Surrogate-model predictions

formula  symmetry  system  functional  result
4H-SiC  -  complex of magnesium in place of one silicon atom and silicon at a carbon site  ML-predicted HSE06  binding energy (attraction positive) for Mg_Si(0) + Si_C(0) → Mg_Si–Si_C(0) 1.42 eV
alpha-quartz SiO2  P3221  nearest-neighbor pair of sulfur replacing an oxygen atom and niobium at a silicon site  ML-HSE06  neutral complex dissociation energy 0.65 eV
2H-AlN  -  nearest-neighbor pair of a missing N atom and Nb in place of one Al atom  surrogate HSE06  binding energy of the neutral pair 2.6 eV
wurtzite GaN  P63mc  Be_Ga-P_Ga pair  surrogate HSE06  binding energy (positive if they attract) (Be_Ga(-1) + P_Ga(+2) → Be_Ga–P_Ga(+1)) 1.01 eV
BN  F-43m  nearest-neighbor pair of titanium on the boron site and sulfur at a nitrogen site  ML-predicted HSE06  charge-conserving binding energy for S_N(+1) + Ti_B(-1) → S_N–Ti_B(0) 1.42 eV
HfO2  Pca21  La at a Hf site paired with Lu on the Hf site  surrogate HSE06  binding energy (positive if they attract) (La_Hf(+1) + Lu_Hf(+1) → La_Hf–Lu_Hf(+2)) 0.77 eV
alpha-Al2O3  -  zirconium at an aluminum site beside lithium in place of one aluminum atom  estimated HSE06  binding energy (positive if they attract) (Fermi level at the conduction band's bottom) -0.41 eV
β-Si3N4  -  substitutional Ta on the Si site immediately neighbouring substitutional Li on the Si site  surrogate HSE06  association energy for Li_Si(-3) + Ta_Si(+1) → Li_Si–Ta_Si(-2) 2.26 eV